# Machine-learning estimates for real and hypothetical materials (not calculations)

amorphous Al2O3-Sc2O3-TeO2 (molar ratio 28.7:26.4:45) was studied in an ML model of a learned potential, where its volumetric mass density equals 3.96 g/cc.
amorphous Si0.63Ta0.33Ti0.04O1.08N0.72 was studied in an ML model of a learned potential, where its volumetric mass density equals 4.57 g/cc.
amorphous As42Te33Y13Sb12 was studied in an ML model of a learned potential, where its volumetric mass density equals 5.33 g/cc.
amorphous Ta2O5-SiO2 (36.1 mol% SiO2, balance Ta2O5) was studied in an ML model of a learned potential, where its volumetric mass density equals 5.56 g/cc.
amorphous Si81Al12Sc7 oxynitride with 31% N was studied in an ML model of a learned potential, where its volumetric mass density equals 2.66 g/cc.
Within an ML model of a learned potential, amorphous SiO2-La2O3-MgO (molar ratio 78.5:10.5:11) is found to have a volumetric mass density of 3.13 g/cc.
Within an ML model of a learned potential, amorphous Ta2O5-TiO2 (molar ratio 41.8:58.2) is found to have a volumetric mass density of 5.66 g/cc.
amorphous Te14Ga9S77 was studied in an ML model of a learned potential, where its volumetric mass density equals 2.95 g/cc.
amorphous La51Sb36Ti7Y6 oxide was studied in an ML model of a learned potential, where its volumetric mass density equals 5.39 g/cc.
Within an ML model of a learned potential, amorphous Te44Se21As19Ge16 is found to have a volumetric mass density of 4.91 g/cc.
Within an ML model of a learned potential, amorphous Si0.59Al0.25Sr0.16O1.23N0.33 is found to have a volumetric mass density of 2.95 g/cc.
Within an ML model of a learned potential, amorphous S60Ge22Sb11Si7 is found to have a volumetric mass density of 3.01 g/cc.
amorphous Sb9Ge5Se56S30 was studied in an ML model of a learned potential, where its volumetric mass density equals 3.74 g/cc.
amorphous Si0.61Al0.39O0.9N0.6 was studied in an ML model of a learned potential, where its volumetric mass density equals 2.78 g/cc.
amorphous Si78Y13Sr9 oxynitride with 36% N was studied in an ML model of a learned potential, where its volumetric mass density equals 3.18 g/cc.
Within an ML model of a learned potential, amorphous La2O3-Al2O3-SiO2 (molar ratio 39.8:22.8:37.4) is found to have a volumetric mass density of 4.68 g/cc.
Within an ML model of a learned potential, amorphous S79As12Ga9 is found to have a volumetric mass density of 2.50 g/cc.
Within an ML model of a learned potential, amorphous Te51As23Sb20S6 is found to have a volumetric mass density of 5.57 g/cc.
Within an ML model of a learned potential, amorphous Se60Te18Ga12Sb10 is found to have a volumetric mass density of 4.94 g/cc.
Within an ML model of a learned potential, amorphous S65Ga22Si13 is found to have a volumetric mass density of 2.50 g/cc.
Within an ML model of a learned potential, amorphous Ga68Y21Al11 oxide is found to have a volumetric mass density of 4.36 g/cc.
amorphous SiO2-MgO-SrO (molar ratio 61:21:18) was studied in an ML model of a learned potential, where its volumetric mass density equals 2.86 g/cc.
Within an ML model of a learned potential, amorphous Si58La35Y7 oxynitride with 22% N is found to have a volumetric mass density of 4.34 g/cc.
amorphous Ga57Ge26Si17 was studied in an ML model of a learned potential, where its volumetric mass density equals 4.61 g/cc.